Task: estimate the ML-r2SCAN+D3 result for amorphous Ge30Si24Se18S28 (remark: a learned potential made the glass).
Answer: estimated gap without tail states 1.6 eV

Task: estimate the ML-G0W0 with spin-orbit coupling result for CaY2ZrO6 (R3, rhombohedral).
Answer: estimated Eg 7.0 eV

Task: estimate the ML-r2SCAN+rVV10 with HSE06 band edges result for a film of Pb(111) on LiTaO3(11−20).
Answer: Schottky barrier height for electrons 0.9 eV

Q: What does ML-r2SCAN give for RuMo3S6(SeS3)2 (P63, hexagonal)?
A: The K0 is 25 GPa.

Task: estimate the ML-r2SCAN result for a BaCuSn2O6(001) slab (I4/mmm, tetragonal) (from the bulk band edges).
Answer: VBM depth below vacuum 3.7 eV

Q: What does ML-r2SCAN with hybrid band edges give for the GaSb–amorphous Mg0.7Sc0.3O1.15 interface (remark: a learned potential made the glass; this method failed a lab check)?
A: The electron injection barrier is 2.1 eV.

Q: What does ML-r2SCAN+rVV10 with HSE06 band edges give for P42/mnm RuO2(110) on Pm-3m KZnF3(100) (remark: this method failed a lab check)?
A: The Schottky barrier height for electrons is 3.2 eV.

Q: What does ML-r2SCAN+rVV10 give for PmScSiO5 (P-1, triclinic)?
A: The valence-band hole effective mass is 3.0 m₀.

Task: estimate the ML-r2SCAN result for DyIr2Al2Pt (P4/mmm, tetragonal) (remark: 4f levels left out).
Answer: estimated Eg 0.0 eV

Task: estimate the ML-r2SCAN result for Sr2LaC12 (I-4m2).
Answer: plasma frequency 4.3 eV

Task: estimate the ML-r2SCAN result for a HfAuIn(20-21) slab (P-62m, hexagonal).
Answer: work function φ 4.3 eV

Q: What does ML-r2SCAN+rVV10 with HSE06 band edges give for a film of Ta(110) on LaGaO3(120)?
A: The Schottky barrier height for electrons is 1.7 eV.

Q: What does ML-r2SCAN+rVV10 give for LuAuCl (R-3m)?
A: The G is 14 GPa.

Task: estimate the ML-r2SCAN result for amorphous Al2O3 with a Ta3Cu overlayer (remark: a learned potential made the glass).
Answer: work of adhesion Wad for rigid separation 2.4 J/m²

Task: estimate the ML-r2SCAN+rVV10 result for In31Bi29O (P1).
Answer: estimated Eg 0.0 eV

Q: What does ML-r2SCAN+rVV10 give for Cmcm InBr(111) deposited on Fm-3m CaS(100) (remark: this method failed a lab check)?
A: The work of separation is 0.6 J/m².

Q: What does ML-r2SCAN+rVV10 give for amorphous 94.7ZnO–5.3Ta2O5 (mol%) (remark: a learned potential made the glass)?
A: The density (d) is 6.1 g/cm³.

Task: estimate the ML-r2SCAN result for PrRhGe (Pnma, orthorhombic).
Answer: bulk resistivity at room temperature 88 μΩ·cm

Q: What does ML-r2SCAN+rVV10 with HSE06 band edges give for P-3m1 La2O2Se(01-11) deposited on C2/m Ga2O3(100)?
A: The barrier height for holes going from La2O2Se to Ga2O3 is 2.3 eV.

Task: estimate the ML-r2SCAN+D3 result for amorphous Ge20As8Te45Se27 (remark: a learned potential made the glass).
Answer: estimated gap without tail states 1.2 eV

Q: What does ML-r2SCAN give for Gd4Ti3O12 (P-1, triclinic) (at a temperature of 300 K)?
A: The lattice thermal conductivity κl in the absence of isotopic disorder is 4 W/(m·K).

Task: estimate the ML-r2SCAN result for Co4Ni4PdRhS16 (I-4).
Answer: plasma frequency 1.8 eV

Task: estimate the ML-r2SCAN result for Cd2K3TaO6 (C2/m, monoclinic).
Answer: electronic dielectric constant 3.8

Q: What does ML-r2SCAN give for Hf10Al5In2Ga3 (C2/m)?
A: The estimated Eg is 0.0 eV.

Task: estimate the ML-RPBE result for a LaNiPd5ThS8(001) slab (Pmmm, orthorhombic).
Answer: RPBE adsorption energy of O 0.2 eV

Q: What does ML-r2SCAN give for the (130) surface of Sc2ZrSi3 (Pnma)?
A: The work function φ is 4.0 eV.

Q: What does ML-r2SCAN give for Na2Y3Al3Ag4F24 (P3, trigonal)?
A: The formation energy per atom is -3.4 eV per atom.

Task: estimate the ML-r2SCAN result for amorphous Nb82P18 (remark: a learned potential made the glass).
Answer: energy of formation ΔEf -0.3 eV per atom

Q: What does ML-r2SCAN give for a Mg2TiSi2Se8(010) slab (P212121, orthorhombic)?
A: The VBM depth below vacuum is 6.0 eV.

Task: estimate the ML-r2SCAN+rVV10 with HSE06 band edges result for a film of Re(0001) on Ta2O5(100).
Answer: Schottky barrier height for electrons 1.1 eV

Q: What does ML-r2SCAN give for a VTiInN(0001) slab (P-3m1, trigonal)?
A: The E_surf is 1.8 J/m².

Q: What does ML-r2SCAN+rVV10 with HSE06 band edges give for R-3m CsICl2(11-20) covered by Fm-3m Pt(111) (remark: this method failed a lab check)?
A: The Schottky barrier height for electrons is 1.8 eV.